# Neural-network predictions for real and hypothetical materials (not first-principles results)

Calculations on amorphous Al54Se46 oxide with ML-r²SCAN (remark: a learned potential made the glass) yield a formation energy of -2.4 eV/atom.
With ML-r²SCAN, we obtain for Sr2CuGaO3Se in Pc, no. 7 (300 K) an isotopically pure lattice thermal conductivity of 1.7 W/(m K).
Calculations on NaY2H3S3O12 in P21, no. 4 with ML-r²SCAN yield a static dielectric constant of 8.
Calculations on the (110) surface of Ta2TcFe in Fm-3m with ML-r²SCAN yield a surface energy of 2.7 J/m².
With ML-r2SCAN+rVV10, we obtain for La2NiSb4Pd in P4/nmm, no. 129 a formation energy of -0.9 eV per atom.
Calculations on BaAgF5 in P-1 with ML-r2SCAN+rVV10 yield a bulk modulus of 43 GPa.
With ML-RPBE, we obtain for a (0001)-oriented surface of BaSrDy4In4O11 in P-3m1, no. 164 an adsorption energy of H by RPBE of -0.1 eV.
With ML-r²SCAN, we obtain for Ba4CuSb6Ir11 in P21/m, no. 11 a plasma frequency of 2.4 eV.
Calculations on Bi2MoO5Cl2 in P1 with ML-r2SCAN+rVV10 yield a mean electron effective mass of 1.6 electron masses.
With ML-r2SCAN+rVV10, we obtain for LiBSe2 in I-42d (temperature: 300) a mean lattice thermal conductivity with one isotope of each element at 300 K by the Boltzmann equation in r2SCAN of 11 W/(m K).
With ML-r2SCAN+rVV10, we obtain for a-Si0.065B0.247C0.688:H (23 at.% H, density 2.093 g/cm³) (remark: a learned potential made the glass) a Young's modulus of 183 GPa.
Calculations on Rb2HgI4 in Cmmm with ML-r²SCAN yield an electronic permittivity by r2SCAN of 3.3.
Calculations on amorphous Mg0.6Ta0.4O1.16N0.29 on GaN with ML-r2SCAN with hybrid band edges (remark: a learned potential made the glass; this method failed a lab check) yield an electron barrier of 1.2 eV.
With ML-r2SCAN with HSE06 band edges, we obtain for CaAl2 deposited on 4H-SiC(0001) (remark: this method failed a lab check) an electron barrier of 1.2 eV.
Calculations on rhombohedral Ga2O3(0001) covered by trigonal Ta2C(0001) with ML-r2SCAN+rVV10 with HSE06 band edges (remark: this method failed a lab check) yield an electron barrier of 0.4 eV.
Calculations on LaYSb6Te12 in P3, no. 143 with ML-r2SCAN+rVV10 yield a mean lattice thermal conductivity with one isotope of each element at 300 K by the Boltzmann equation in r2SCAN of 0.7 W/(m K).
Calculations on the crystalline AuTa/HfSiO4 interface with ML-r²SCAN (remark: a learned potential made the glass; this method failed a lab check) yield an effective work function of 4.4 eV.
Calculations on Fe3O3(VO4) in R3m with ML-r2SCAN+U yield a hole mass of 4 m_e.
Calculations on Hg3N4 in P21/c, no. 14 with ML-r2SCAN+rVV10 yield a mean lattice thermal conductivity with one isotope of each element at 300 K by the Boltzmann equation in r2SCAN of 1.6 W/(m K).
Calculations on a (012)-oriented surface of KNaMnSi4O10 in P-1, no. 2 with an ML model of the study of adsorption in HSE06+D4 (starting from r2SCAN's structures) yield an adsorption energy of H2O by HSE06+D4 of -1.1 eV.
With ML-r2SCAN, quasi-harmonic to first order, we obtain for Li5Ir3 in P-6m2, no. 187 a mean linear thermal expansion at 300 K by r2SCAN of 17 10⁻⁶/K.
Calculations on LuTa3O9 in Amm2, no. 38 with ML-r²SCAN yield a hole mass of 2.3 m_e.
Calculations on a-Si-Ca-O-N (cation ratio Si:Ca = 83:17, N/(N+O) = 0.33) with ML-r2SCAN+rVV10 (remark: a learned potential made the glass) yield a Young's modulus of 109 GPa.
With an ML model of a dielectric-dependent hybrid with spin–orbit coupling, we obtain for PbZrO3/Ba0.5Sr0.5Zr0.25Sn0.75O3 on SrTiO3(001) (remark: this method failed a lab check) a hole barrier from the first layer into the second of 1.6 eV.
With ML-r²SCAN, we obtain for CuZn(SO4)2 in P21/c a bulk modulus of 71 GPa.
Calculations on amorphous silicon barium niobium oxide (Ba/(Si+Ba+Nb) = 0.13, Nb/(Si+Ba+Nb) = 0.09) with ML-r²SCAN (remark: a learned potential made the glass) yield a static dielectric constant of 6.1.
With ML-r²SCAN, we obtain for a (101)-oriented surface of GeSn2O6 in P42/mnm, no. 136 a surface energy of 1.5 J/m².
Calculations on a-Ge–Sb–Te–Se (13 at.% Ge, 40 at.% Sb, 28 at.% Te and 19 at.% Se) with ML-r2SCAN with HSE06's shift (remark: a learned potential made the glass; this method failed a lab check) yield a predicted Tauc gap of 0.6 eV.
Calculations on a (10-13)-oriented surface of CoRu3N4 in P-3m1, no. 164 with an ML model of the study of adsorption in HSE06 (starting from r2SCAN's structures) yield an adsorption energy of NH3 by HSE06 of -1.2 eV.
With ML-r²SCAN, we obtain for NbPt7 in C2/m a shear modulus of 90 GPa.
With ML-r²SCAN, we obtain for Dy2CH2 in R-3m a bulk modulus of 99 GPa.
Calculations on a (132)-oriented surface of Y6Rh5B in Cmmm, no. 65 with ML-r²SCAN yield a surface energy of 1.3 J/m².